Estimated by a model fitted to DFT

* Pbca PdSe2(001) on Cmc21 Al4CO4(010): surrogate r2SCAN+rVV10 work of separation 0.27 J/m²